Estimated by a model fitted to DFT

1. Fm-3m NdSe(100) on F-43m CdSe(100): surrogate r²SCAN+rVV10 (remark: this method failed a lab check: work of separation) work of separation 1.08 J/m²